Output of a DFT surrogate for real and hypothetical materials

With ML-r²SCAN, we obtain for tetragonal In$_{3}$Pt$_{4}$Ca$_{2}$Ge (P-4m2) an absorption of a small sphere in water (400 to 700 nm) of 27.3 μm²/μm³.